# Machine-learning estimates

ML-r²SCAN predicts that the interface between PdV and SiO2 (remark: a learned potential made the glass; this method failed a lab check) has a WF_eff of 4.37 eV.

ML-HSE06 predicts that TmZn3TeAsH [P1] (remark: 4f levels left out) has a predicted band gap of 0.68 eV.

ML-HSE06 predicts that the (001) surface of BaYBS4 [P21/m] (from the bulk band edges) has an ionization energy of 3.50 eV.

ML-GGA-PBEsol predicts that intermetallic Rh6MgIn5 [C2/m] has a modulus of elasticity in shear of 76 GPa.